Approximate values from a learned model (not calculations).

At the ML-r²SCAN+rVV10 level, AlAs(110) (F-43m) covered by Ba2SnO4(001) (I4/mmm) (remark: this method failed a lab check) shows a work of separation of 0.66 J/m².
At the ML-r²SCAN+rVV10 level, P21/m HfSe3(101) on Pnma LaAsTe(001) (remark: this method failed a lab check) shows a work of separation of 0.75 J/m².
At the ML-r²SCAN+rVV10 level, Ti(0001) (P63/mmc) covered by NbN(100) (Fm-3m) (remark: this method failed a lab check) shows a work of separation of 4.11 J/m².
According to ML-r²SCAN+rVV10, NaTlO2(10-14) (R-3m) covered by BaSiO3(001) (P212121) (remark: this method failed a lab check) has a work of separation of 0.74 J/m².
At the ML-r²SCAN+rVV10 level, TmTl(110) (Pm-3m) covered by InN(10-10) (P63mc), fit 2 (remark: this method failed a lab check) shows a work of separation of 2.45 J/m².
According to ML-r²SCAN+rVV10, SnO2(110) (P42/mnm) covered by MgAu(110) (Pm-3m) (remark: this method failed a lab check) has a work of separation of 1.87 J/m².
According to ML-r²SCAN+rVV10, CaMg2Sb2(0001) (P-3m1) covered by CaHBr(001) (P4/nmm), fit 2 (remark: this method failed a lab check) has a work of separation of 0.26 J/m².
At the ML-r²SCAN+rVV10 level, Si(110) (Fd-3m) covered by MnAl(001) (P4/mmm), fit 2 (remark: this method failed a lab check) shows a work of separation of 3.17 J/m².